Q: What does ML-r2SCAN+rVV10 give for F-43m ZnS(110) on Pm-3m KMgH3(110)?
A: The interface dipole is 1.7 eV.

Task: estimate the ML-r2SCAN+rVV10 result for RbHgF<sub>3</sub>(100)/tetragonal HfO<sub>2</sub>(100), coincidence cell 2.
Answer: interface dipole -0.5 eV